Estimates, from a fitted model

# ML-estimated highest phonon frequency [cm-1]; ML-estimated Debye characteristic temperature [K]; ML-estimated fusion temperature [K]; ML-estimated polycrystalline Young's modulus [GPa]
CoBi₀.₂Sb₂.₈ = 269 298 1082 146
CsH₈InN₄ (space group P4/n) = 3310 291 647 35.6
EuH₉Sm₂ = 1558 374 1099 98
Mn₀.₈₉Tm₀.₁₁ = 315 380 1540 165
As0.62GaP0.38 = 360 372 1440 122
Mn₀.₈₇Fe₀.₁₃CO₃ = 1458 510 1271 109
Mg₀.₉₅Fe₀.₀₅O = 483 897 2548 285
SrMn0.92Mg0.08P2O7 (space group P21/c) = 1205 446 1341 91
O₃PPt = 1115 264 921 60
FeSe₀.₉₅S₀.₀₅ = 306 207 1228 51
CsSbP2S7 (space group C2) = 594 181 825 22.4
InPtSb = 155 215 1260 97
Hf₀.₂₃Sn₀.₇₇GeO₄ = 850 576 1690 267
BCuPS = 744 474 1310 167
P₂Pr₄Se₃ = 267 260 1977 88
Nb0.01Ti0.99GeO4 = 867 663 1574 250